{"compound": "cubic InP", "space_group": "No. 216", "system": "Na atom occupying an In lattice site", "method": "an ML model of the study of a defect (r2SCAN+rVV10, against HSE06's band edges, with one trapped carrier's self-interaction removed)", "remark": "further charges may be stable", "E_form (mid-gap Fermi level, growth conditions favoring the defect) [eV]": 2.4}